- Sc6FeCuGe in P-3m1: ML-r²SCAN predicted Eg 0.00 eV